Calculated results with some random noise added

We ran approximate HSE06 hybrid DFT on a nearest-neighbor N_O–Sc_Hf pair in monoclinic hafnium oxide and found that its binding energy (N_O′ + Sc_Hf′ → (N_O–Sc_Hf)′′, isolated defects minus complex) is -0.63 eV. We ran approximate HSE06 hybrid DFT on a nearest-neighbor C_O–Y_Al pair in α-alumina [R-3c, No. 167] (remark: C_O–Y_Al(+6) may not be converged; the host may rearrange around C_O–Y_Al(+6); C_O(+6) may not be converged) and found that its binding energy (C_O^•••••• + Y_Al^× → (C_O–Y_Al)^••••••, isolated defects minus complex) is 0.9 eV.